Estimates, from a fitted model

For each compound: ML-estimated E_g [eV]; ML-estimated enthalpy of formation ΔH_f [eV per atom]
ordered Sn$_{0.5}$Ge$_{0.5}$Te$_2$, 0.27 -0.18
Na$_2$SrZrO$_4$, 5.3 -2.92
cubic Cs$_2$SnI$_{5.6}$Br$_{0.4}$ (Fm$\bar{3}$m), 1.3 -1.10
KCeHgSe3, 2.0 -1.43
Rb$_2$CuCl$_{1.75}$I$_{0.25}$Br$_2$, 1.7 -1.51
orthorhombic CsNdGeS$_4$ (P2$_1$2$_1$2$_1$), 3.3 -1.51
CsSnP, 1.0 -0.46
tetragonal CuScCl$_4$ (P$\bar{4}$2c), 3.2 -1.83
NaTe$_3$, 0.72 -0.39
K2MnH9 (P-62m), 3.6 -0.13
Zn$_{0.7}$Hg$_{0.3}$Se, 1.3 -0.65
C$_2$O$_4$Br$_4$Se$_3$, 2.8 -0.44
RbTb$_9$(Cd$_2$Se$_9$)$_2$, 1.9 -1.73
Mg2Sn2HgTe7, 0.8 -0.48
Zn$_{0.95}$Cu$_{0.05}$F$_2$, 6.0 -2.60
Ca$_4$Ge$_3$ZrN$_8$, 3.4 -1.03